{"compound": "iron(II) niobate", "space_group": "P42/mnm", "method": "ML-HSE06", "ε_∞": 5.72}
{"compound": "YBe4In3BNO10", "space_group": "R3m", "method": "ML-r2SCAN", "ε_∞": 3.92}